Surrogate-model predictions

crystal; space group; case; theory; remark; result
ferroelectric orthorhombic HfO2; -; pair made of Cu on the Hf site and Sc on the Hf site; surrogate DFT-HSE06; shallow levels aren't counted; transition level above valence band (+2/+1) 0.47 eV
4H-SiC; P6_3mc; pair made of Mo on the Si site and O on the C site; ML-predicted DFT-HSE06; shallow levels aren't counted; transition level above valence band (+1/0) 2.2 eV
alpha-SnO; -; pair made of Ge on the Sn site and Sc on the Sn site; ML-estimated DFT-HSE06; shallow levels aren't counted; transition level above valence band (+1/-1) 0.29 eV
cubic InP; F-43m; pair made of Si on the In site and the F interstitial; ML-estimated DFT-HSE06; shallow levels aren't counted; transition level below conduction band (+2/0) 1.27 eV
diamond cubic Si; -; pair made of substitutional Ga and the vanadium interstitial; ML-predicted DFT-HSE06; -; binding energy (positive if they attract) (Fermi level at the conduction band's bottom) 0.5 eV
alpha-quartz SiO2; P3221; F on O's site next to interstitial O; ML-estimated DFT-HSE06; -; binding energy (positive if they attract) (Fermi level at mid-gap) 4.59 eV
HfZrO4; Pc; B on Hf's site next to interstitial N, an ordered alloy; surrogate DFT-HSE06; -; binding energy (positive if they attract) (between neutral defects) 3.19 eV
wurtzite GaN; P6_3mc; pair made of O on the N site and the Be interstitial; estimated DFT-HSE06; shallow levels aren't counted; transition level above valence band (+3/+1) 2.56 eV
MgO; Fm-3m; Cl interstitial migration, rock-salt, q = -1; ML-estimated DFT-HSE06; -; migration barrier 1.54 eV
zinc-blende GaP; -; pair made of Hf on the Ga site and Te on the P site; estimated DFT-HSE06; -; binding energy (positive if they attract) (between neutral defects) -0.19 eV
ZnSe; F-43m; Ni migration by the vacancy mechanism, zinc-blende, on Zn's site, paired with a vacancy of Zn, charge -1; estimated DFT-r2SCAN; -; migration barrier 1.29 eV
bixbyite In2O3; Ia-3; Sn on In's site next to interstitial C; ML-predicted DFT-HSE06; shallow levels aren't counted; transition level above valence band (+5/+3) 1.16 eV